- RbLiMoCl6 in C2: ML-r²SCAN+U+rVV10 electron band mass 8.2 m₀